Estimated by a model fitted to DFT

When sodium magnesium fluoride (010) covered by lanthanum borate (100) is calculated with ML-r2SCAN+rVV10, the interface separation energy is 1 J/m^2.
When calcium tungstate (101) covered by zinc oxide (10-10) is calculated with ML-r2SCAN+rVV10, the interface separation energy is 1.1 J/m^2.
When Cmcm FeAl6(100) on P42/nmc HfO2(100) is calculated with ML-r2SCAN+rVV10 (remark: this method failed a lab check: work of separation), the interface separation energy is 2 J/m^2.
When Fm-3m Pd(111) on R-3m Bi2Se3(0001) is calculated with ML-r2SCAN+rVV10 (remark: this method failed a lab check: work of separation), the interface separation energy is 1.4 J/m^2.
When molybdenum disilicide (001) covered by dihafnium silicide (101) is calculated with ML-r2SCAN+rVV10, the interface separation energy is 3.7 J/m^2.
We ran ML-r2SCAN+rVV10 on HfW2 (111) covered by YMg (100) and found that its interface separation energy is 3.4 J/m^2.
When PtSn (10-11) covered by LiPd (10-10) is calculated with ML-r2SCAN+rVV10, the interface separation energy is 2.7 J/m^2.
When tantalum nitride (10-11) [P-6m2] covered by thallium (0001) is calculated with ML-r2SCAN+rVV10, the interface separation energy is 2.2 J/m^2.
When lanthanum lutetium oxide (100) covered by V2B3 (010) is calculated with ML-r2SCAN+rVV10 (remark: this method failed a lab check: work of separation), the interface separation energy is 2 J/m^2.
We ran ML-r2SCAN+rVV10 on antimony (0001)/CuAl2-structured ditantalum silicide (112) (remark: this method has passed no lab check, and failed one on pairs that react) and found that its work of interfacial separation per unit area is 1.6 J/m^2.
We ran ML-r2SCAN+rVV10 on palladium sulfide (110) covered by nickel diantimonide (010) (remark: this method failed a lab check: work of separation) and found that its interface separation energy is 1 J/m^2.
We ran ML-r2SCAN+rVV10 on YZn (110) covered by yttrium hexaboride (111) and found that its interface separation energy is 2.3 J/m^2.
When BiCuS2 (001) covered by ruthenium diboride (001) is calculated with ML-r2SCAN+rVV10 (remark: this method failed a lab check: work of separation), the interface separation energy is 1.9 J/m^2.
We ran ML-r2SCAN+rVV10 on cubic carbon (100) covered by CaZnF4 (001) and found that its interface separation energy is 0.5 J/m^2.
We ran ML-r2SCAN+rVV10 on Cmcm BaPd(010) on P63/mcm Hf5Ge3(10-11) and found that its interface separation energy is 1.8 J/m^2.
We ran ML-r2SCAN+rVV10 on ditellurium pentoxide (001) covered by tantalum hemicarbide (01-11) (remark: this method failed a lab check: work of separation) and found that its interface separation energy is 3.4 J/m^2.
When P213 RhSi(111) on Fd-3m Ag2MoO4(111) is calculated with ML-r2SCAN+rVV10 (remark: this method failed a lab check: work of separation), the interface separation energy is 1.5 J/m^2.
When Nb2AlC (0001) covered by titanium digermanide (111) is calculated with ML-r2SCAN+rVV10, the interface separation energy is 3.9 J/m^2.
When Im-3m Na(100) on Im-3m Ir3Ge7(100) is calculated with ML-r2SCAN+rVV10, the interface separation energy is 1.4 J/m^2.
We ran ML-r2SCAN+rVV10 on cesium tellurium bromide (100) covered by HfMo2 (100) (remark: this method failed a lab check: work of separation) and found that its interface separation energy is 0.7 J/m^2.
We ran ML-r2SCAN+rVV10 on potassium fluoride (100) covered by Ni2In3 (0001) (remark: this method failed a lab check: work of separation) and found that its interface separation energy is 0.4 J/m^2.
We ran ML-r2SCAN+rVV10 on niobium diboride (0001) covered by NbIr3 (111) and found that its interface separation energy is 5.9 J/m^2.
When Pnnm FeP2(010) on P63mc AlN(11-20) is calculated with ML-r2SCAN+rVV10, the interface separation energy is 2.1 J/m^2.
We ran ML-r2SCAN+rVV10 on I4/mmm TiH2(112) on P4/mmm CuAu(110) and found that its interface separation energy is 2.3 J/m^2.
We ran ML-r2SCAN+rVV10 on silver gallium selenide (110) covered by tin diselenide (0001) and found that its interface separation energy is 0.2 J/m^2.
When magnesium stannide (110) covered by titanium aluminide (001) is calculated with ML-r2SCAN+rVV10 (remark: this method failed a lab check: work of separation), the interface separation energy is 2.5 J/m^2.
When KErS2 (0001) covered by zirconium monotelluride (10-11) is calculated with ML-r2SCAN+rVV10 (remark: this method failed a lab check: work of separation), the interface separation energy is 0.3 J/m^2.
We ran ML-r2SCAN+rVV10 on ruthenium diboride (100) covered by diplatinum silicide (101) and found that its interface separation energy is 3.1 J/m^2.
When ruthenium ditelluride (110) covered by TiRu (100) is calculated with ML-r2SCAN+rVV10 (remark: this method failed a lab check: work of separation), the interface separation energy is 3.4 J/m^2.
When Fm-3m Ag(111) on I-42d CuInS2(110) is calculated with ML-r2SCAN+rVV10 (remark: this method failed a lab check: work of separation), the interface separation energy is 1.1 J/m^2.
When PtIn2 (111) covered by ditungsten carbide (010) is calculated with ML-r2SCAN+rVV10, the interface separation energy is 2.7 J/m^2.
When orthorhombic calcium stannate (010) covered by lanthanum oxysulfide (01-11) is calculated with ML-r2SCAN+rVV10, the interface separation energy is 1.4 J/m^2.